ML-r2SCAN+rVV10 predicts that Cu2ZnSiS4(010) on a hexagonal BN(0001) substrate (remark: this method failed a lab check) has a separation work of 0.31 J m-2.

ML-r2SCAN+rVV10 predicts that a (11-20) slab of vanadium monosulfide (VS) [P-6m2] has a vacuum work function of 4.09 eV.